ML-r²SCAN gives Hf$_{0.4}$Mg$_{0.38}$Al$_{0.22}$O$_{1.51}$ glass (remark: a learned potential made the glass) an ε$_s$ of 13.9.

ML-r²SCAN predicts that Si$_{0.76}$Ti$_{0.18}$B$_{0.06}$O$_x$N$_y$ glass (N/(N+O) = 0.4) (remark: a learned potential made the glass) has an ε$_s$ of 7.7.

ML-r²SCAN predicts that Si$_{0.76}$B$_{0.24}$O$_{1.88}$ glass (remark: a learned potential made the glass) has an ε$_s$ of 3.66.

ML-r²SCAN predicts that amorphous Ta74Ba21Hf5 oxide (remark: a learned potential made the glass) has an ε$_s$ of 17.2.

ML-r²SCAN predicts that amorphous Sn71Zn20Co9 oxide (remark: a learned potential made the glass) has an ε$_s$ of 14.7.

ML-r²SCAN gives amorphous (BaO)0.562(CaO)0.259(B2O3)0.081(SnO2)0.097 (remark: a learned potential made the glass) an ε$_s$ of 14.5.

ML-r²SCAN gives Hf$_{0.53}$Lu$_{0.32}$Zr$_{0.15}$O$_x$N$_y$ glass (N/(N+O) = 0.5) (remark: a learned potential made the glass) an ε$_s$ of 23.1.

ML-r²SCAN predicts that Si$_{0.83}$Zr$_{0.17}$O$_x$N$_y$ glass (N/(N+O) = 0.3) (remark: a learned potential made the glass) has an ε$_s$ of 7.18.

ML-r²SCAN gives Nb$_{0.55}$Bi$_{0.45}$O$_{2.05}$ glass (remark: a learned potential made the glass) an ε$_s$ of 28.6.

ML-r²SCAN gives B$_{0.6}$Si$_{0.4}$O$_x$N$_y$ glass (N/(N+O) = 0.5) (remark: a learned potential made the glass) an ε$_s$ of 4.88.

ML-r²SCAN gives Ba$_{0.54}$La$_{0.46}$O$_{1.23}$ glass (remark: a learned potential made the glass) an ε$_s$ of 20.1.

ML-r²SCAN predicts that amorphous Hf89Si11 oxynitride with 28% N (remark: a learned potential made the glass) has an ε$_s$ of 20.4.

ML-r²SCAN gives amorphous Ti89Zr11 oxide (remark: a learned potential made the glass) an ε$_s$ of 31.6.

ML-r²SCAN predicts that Ca$_{0.45}$Si$_{0.4}$B$_{0.15}$O$_x$N$_y$ glass (N/(N+O) = 0.13) (remark: a learned potential made the glass) has an ε$_s$ of 9.0.

ML-r²SCAN predicts that amorphous Sb50Ag3Se47 (remark: a learned potential made the glass) has an ε$_s$ of 30.8.

ML-r²SCAN gives amorphous Hf61Nb20La12Al7 oxide (remark: a learned potential made the glass) an ε$_s$ of 20.1.

ML-r²SCAN gives Ge$_{11}$Si$_{59}$Te$_{30}$ glass (remark: a learned potential made the glass) an ε$_s$ of 15.2.

ML-r²SCAN gives Sr$_{0.64}$Al$_{0.36}$O$_{1.18}$ glass (remark: a learned potential made the glass) an ε$_s$ of 11.8.

ML-r²SCAN predicts that C$_{0.38}$Si$_{0.36}$H$_{0.26}$ glass (ρ = 2.349 g/cm³) (remark: a learned potential made the glass) has an ε$_s$ of 8.3.

ML-r²SCAN predicts that Si$_{0.6}$Ba$_{0.2}$B$_{0.13}$La$_{0.07}$O$_{1.7}$ glass (remark: a learned potential made the glass) has an ε$_s$ of 7.6.

ML-r²SCAN predicts that Te$_{0.7}$Si$_{0.22}$Ge$_{0.08}$O$_2$ glass (remark: a learned potential made the glass) has an ε$_s$ of 15.3.

ML-r²SCAN predicts that Sb$_{27}$Se$_{52}$Ta$_{21}$ glass (remark: a learned potential made the glass) has an ε$_s$ of 22.8.

ML-r²SCAN gives Si$_{0.69}$Y$_{0.17}$Ta$_{0.14}$O$_{1.985}$ glass (remark: a learned potential made the glass) an ε$_s$ of 6.98.

ML-r²SCAN predicts that Al$_{0.59}$Mg$_{0.23}$Si$_{0.18}$O$_{1.475}$ glass (remark: a learned potential made the glass) has an ε$_s$ of 7.9.

ML-r²SCAN predicts that Si$_{0.79}$Ba$_{0.21}$O$_x$N$_y$ glass (N/(N+O) = 0.35) (remark: a learned potential made the glass) has an ε$_s$ of 8.3.

ML-r²SCAN gives Hf$_{0.6}$Si$_{0.24}$Al$_{0.16}$O$_{1.92}$ glass (remark: a learned potential made the glass) an ε$_s$ of 12.7.

ML-r²SCAN gives Ta$_{0.36}$Ti$_{0.34}$Si$_{0.3}$O$_{2.18}$ glass (remark: a learned potential made the glass) an ε$_s$ of 13.5.

ML-r²SCAN gives amorphous Ni62Mg38 oxide (remark: a learned potential made the glass) an ε$_s$ of 11.5.

ML-r²SCAN predicts that C$_{33}$O$_6$Si$_{61}$ glass (ρ = 2.610 g/cm³) (remark: a learned potential made the glass) has an ε$_s$ of 14.8.

ML-r²SCAN predicts that P$_9$Sb$_{43}$Se$_{48}$ glass (remark: a learned potential made the glass) has an ε$_s$ of 28.6.

ML-r²SCAN gives Ta$_{0.63}$Zr$_{0.2}$Al$_{0.14}$Si$_{0.03}$O$_{2.245}$ glass (remark: a learned potential made the glass) an ε$_s$ of 16.8.

ML-r²SCAN predicts that Zn$_{0.42}$Sn$_{0.35}$Ga$_{0.2}$In$_{0.03}$O$_{1.465}$ glass (remark: a learned potential made the glass) has an ε$_s$ of 14.0.